Estimates for ideal, clean interfaces

At the estimated r²SCAN+rVV10 level, Cmcm CaAg(111) on Pm-3n Nb3Ge(110) shows an ideal work of separation of 2.11 J m⁻².
According to estimated r²SCAN+rVV10, Pm-3m ZrRu(110) on P4/mbm Mo3B2(100) has an ideal work of separation of 4.63 J m⁻².